# Values estimated by a neural network for real and hypothetical materials (not simulated directly)

crystal  space group  method  largest sphere-integrated spin magnetisation [μ_B]
Sr3Co7B2  P63/mmc  ML-DFT (r2SCAN)  1.88